A fitted model's guesses for real and hypothetical materials (not first-principles results)

BeCo/Si(001) interface by ML-DFT-r2SCAN -> interfacial energy γ 0.0 J/m^2
Mg0.0625Cd0.9375S/InP0.3125As0.6875 heterojunction grown on InP(001) by ML-HSE06 with spin–orbit coupling (remark: this method failed a lab check) -> Ec(second layer) - Ec(first layer) -0.2 eV
sodium gadolinium iodide (NaGdI4) in P2/c by ML-DFT-r2SCAN -> heat of formation -1.6 eV per atom
mercury cadmium oxide (HgCd2O3) in R-3m, (10-14) face, from the bulk band edges by ML-DFT-HSE06 -> ionisation energy 5.9 eV
GaN channel with an a-NdBN2 dielectric by ML-r2SCAN with hybrid band edges (remark: a learned potential made the glass; this method failed a lab check; 4f levels left out) -> Ec(insulator) - Ec(semiconductor) 0.8 eV
Ba3Co(SO3)4 in I4_1/a by ML-r2SCAN+U (remark: without LO-TO splitting) -> ω_max(Γ) 1087 cm⁻¹
cesium chromium oxide (Cs2Cr2O7) in C2/m by ML-DFT-r2SCAN -> estimated energy gap 3.0 eV
Ca5Si3 on AlGaAs2(110) by ML-DFT-r2SCAN -> interfacial energy γ -0.6 J/m^2
Pt2Ga3/AlGaAs2(110) interface by ML-r2SCAN with HSE06 band edges (remark: this method failed a lab check) -> n-type Schottky barrier height 1.0 eV
CuAlP2S6 in Pm-3m by ML-r2SCAN and r2SCAN+rVV10 -> high-frequency dielectric constant ε∞ 5.8
K0.5Na0.5TaO3/Sr0.5Pb0.5TiO3 on Ba0.5Pb0.5TiO3(001) by an ML model of a dielectric-dependent hybrid with spin–orbit coupling (remark: this method failed a lab check) -> Ec(second layer) - Ec(first layer) -0.2 eV
amorphous Co87Ni8P5 by ML-DFT-r2SCAN (remark: a learned potential made the glass) -> density (d) 8.7 g/cc